Surrogate-model predictions

Q: What does ML-estimated r2SCAN+rVV10 give for I4/mmm WSi2(101) on Cmcm YBO3(100) (remark: this method failed a lab check: work of separation)?
A: The interfacial work of separation is 1.55 J/m².

Task: estimate the ML-estimated r2SCAN+rVV10 result for NiMnSb(110) on CoB(001).
Answer: interfacial work of separation 3.12 J/m²

Task: estimate the ML-estimated r2SCAN+rVV10 result for BaSnF₆(11-20) on t-HfO₂(001).
Answer: interfacial work of separation 1.43 J/m²

Q: What does ML-estimated r2SCAN+rVV10 give for P-6m2 ZrTe(11-20) on P63/mcm Zr5Al3C(10-11)?
A: The interfacial work of separation is 2.28 J/m².

Q: What does ML-estimated r2SCAN+rVV10 give for Co₂MnGe(100) on LaOBr(001) (remark: this method failed a lab check: work of separation)?
A: The interfacial work of separation is 0.78 J/m².

Task: estimate the ML-estimated r2SCAN+rVV10 result for YMg(100) on Li₃As(10-11) (remark: this method failed a lab check: work of separation).
Answer: interfacial work of separation 1.3 J/m²

Q: What does ML-estimated r2SCAN+rVV10 give for Na₂Te(111) on PbSe(110)?
A: The interfacial work of separation is 0.4 J/m².

Q: What does ML-estimated r2SCAN+rVV10 give for Cmcm ZrGe2(021) on Pnma CsPbBr3(010) (remark: this method failed a lab check: work of separation)?
A: The interfacial work of separation is 0.52 J/m².

Q: What does ML-estimated r2SCAN+rVV10 give for WN(0001) on ZrS(001)?
A: The interfacial work of separation is 3.24 J/m².

Task: estimate the ML-estimated r2SCAN+rVV10 result for ScPd₃(110) on α-W(111).
Answer: interfacial work of separation 4.71 J/m²

Q: What does ML-estimated r2SCAN+rVV10 give for P63/mmc Ti3Al(0001) on Fm-3m CaSe(100) (remark: this method failed a lab check: work of separation)?
A: The interfacial work of separation is 1.16 J/m².

Q: What does ML-estimated r2SCAN+rVV10 give for P63/mmc Ti2GaC(0001) on Pm-3n Nb3Te(110)?
A: The interfacial work of separation is 3.99 J/m².

Task: estimate the ML-estimated r2SCAN+rVV10 result for RhSi(110) on MnIr(101).
Answer: interfacial work of separation 3.52 J/m²

Q: What does ML-estimated r2SCAN+rVV10 give for CdZnTe₂(100) [zincblende (110)] on LaCrO₃(100)?
A: The interfacial work of separation is 0.82 J/m².

Q: What does ML-estimated r2SCAN+rVV10 give for TiIr₃(110) on Hf₃Ge₂(100)?
A: The interfacial work of separation is 5.35 J/m².

Q: What does ML-estimated r2SCAN+rVV10 give for Fd-3m TiW(110) [bcc (110)] on P213 FeSi(110) (remark: this method failed a lab check: work of separation)?
A: The interfacial work of separation is 4.82 J/m².